Estimates for ideal, clean interfaces

According to surrogate r2SCAN+rVV10, Cu3VS4(100) [P-43m] deposited on C(100) [Fd-3m] has an interfacial work of separation of 1.82 J m⁻².

According to surrogate r2SCAN+rVV10, a Sb(0001) coating on TaC(001) (remark: this method has passed no lab check, and failed one on pairs that react) has an interfacial work of separation of 0.75 J m⁻².